Approximate values from a learned model for materials that may not exist (not calculations).

Crystal; Space group; Case; Method; Remark; Result
Mg3BeTe4; P-43m; Te(i), in the growth that favours it most; ML-r2SCAN+rVV10 with HSE06 band edges; further charges may be stable; formation energy with Fermi level in mid gap 1.5 eV
LaOBr(001) covered by Cu(111); -; -; ML-r2SCAN+rVV10; this method failed a lab check; work of separation 0.4 J/m²